non-crystalline As₂₈Sb₂₂Te₅₀ (at.%); ML-HSE06 (remark: a learned potential made the glass); predicted gap without tail states: 1.26 eV
non-crystalline (SiO₂)₀.₇₃(SrO)₀.₂₁₂(Ta₂O₅)₀.₀₅₈; ML-HSE06 (remark: a learned potential made the glass); predicted gap with tail states: 5.24 eV
amorphous Ge21As7Se72; ML-HSE06 (remark: a learned potential made the glass); predicted gap without tail states: 2.38 eV
amorphous As16Sb10Te62Se12; ML-r2SCAN+D3 (remark: a learned potential made the glass); predicted gap without tail states: 0.96 eV
amorphous Sb56Y31Sc13 oxynitride with 24% N; ML-HSE06 (remark: a learned potential made the glass); predicted gap with tail states: 3.11 eV
non-crystalline (SiO₂)₀.₆₇₅(Al₂O₃)₀.₂₈₅(Ta₂O₅)₀.₀₄; ML-r2SCAN (remark: a learned potential made the glass); predicted gap with tail states: 4.25 eV
non-crystalline (SiO₂)₀.₅₂₄(La₂O₃)₀.₁₉(SrO)₀.₂₈₆; ML-HSE06 (remark: a learned potential made the glass); predicted gap with tail states: 5.49 eV
non-crystalline Ge₁₅Sb₁₀Te₆₁Se₁₄ (at.%); ML-r2SCAN+D3 (remark: a learned potential made the glass); predicted gap without tail states: 1.02 eV
non-crystalline SiO₂–Al₂O₃–Y₂O₃ (90.1 mol% SiO₂, 7.1 mol% Al₂O₃, 2.7 mol% Y₂O₃); ML-HSE06 (remark: a learned potential made the glass); predicted gap with tail states: 6.08 eV
non-crystalline Si₁₂Sb₂₄S₆₄ (at.%); ML-HSE06 (remark: a learned potential made the glass); predicted gap without tail states: 2.53 eV
non-crystalline Te₈₀As₂₀; ML-r2SCAN+D3 (remark: a learned potential made the glass); predicted gap without tail states: 0.88 eV
non-crystalline Si₀.₇₃Ta₀.₂₇O₁.₃₇N₀.₅₁; ML-HSE06 (remark: a learned potential made the glass); predicted gap with tail states: 3.41 eV